Rough figures, taken from calculations and perturbed at random

{"formula": "rutile germanium oxide", "case": "interstitial Zr (Zr_i) diffusion, +4 charge state", "xc": "approximate HSE06", "remark": "In r2SCAN a form with the displaced host atom further from the guest, or the host further rearranged, lies up to 0.6 eV below the lowest compact form", "migration barrier for 3D diffusion [eV]": 2.37}
{"formula": "indium monophosphide", "case": "interstitial Si (Si_i) diffusion, +2 charge state", "xc": "approximate r²SCAN", "migration barrier for 3D diffusion [eV]": 1.33}
{"formula": "rutile titanium(IV) oxide", "case": "O-vacancy-assisted migration of O-site C, neutral", "xc": "approximate r²SCAN", "remark": "The test that the top is a first-order saddle didn't settle", "migration barrier for 3D diffusion [eV]": 1.13}
{"formula": "monoclinic hafnium dioxide", "case": "interstitial Ni (Ni_i) diffusion, neutral", "xc": "approximate r²SCAN", "migration barrier within the (1 0 0) plane [eV]": 1.53}
{"formula": "orthorhombic disilicon dinitride oxide", "case": "interstitial Au (Au_i) diffusion, +1 charge state", "xc": "approximate HSE06", "migration energy along [0 0 1] [eV]": 1.27}
{"formula": "YOF", "sg": "R-3m", "case": "P migration by the interstitial mechanism, rhombohedral, charge +5", "xc": "approximate HSE06", "remark": "r2SCAN's barrier changed by -0.77 eV from the smaller supercell to the larger, so it may not be converged in the cell's size; In r2SCAN another form that isn't compact lies up to 0.1 eV below the one that the barrier counts from; In r2SCAN the search met a form with two or more host atoms on other elements' sites, 4.0 eV under the path's top; The r2SCAN search in 96 sites also met a path whose top is at only about 1.8 eV; The lowest form's or the saddle's largest moves, in the smaller cell and then in HSE06, add up to over 0.8 Å, so HSE06's value is less sure", "migration barrier within the (0 0 1) plane [eV]": 2.26}
{"formula": "ZnS", "sg": "F-43m", "case": "Ar migration by the interstitial mechanism, zinc-blende, charge 0", "xc": "approximate r²SCAN", "remark": "The lowest form's or the saddle's largest moves, in the smaller cell and then in HSE06, add up to over 0.8 Å, so HSE06's value is less sure", "migration barrier for 3D diffusion [eV]": 0.02}
{"formula": "cuprite dicopper oxide", "case": "interstitial Cr (Cr_i) diffusion, +1 charge state, unpaired electrons: 5", "xc": "approximate r²SCAN", "remark": "The search reached its limit of time before it had tried every likely hop, so a lower path is likelier than usual; In HSE06, in the smaller cell, the end of a hop relaxed to below the form that HSE06's barrier counts from, so that barrier may be too low by about 0.2 eV", "migration barrier for 3D diffusion [eV]": 1.36}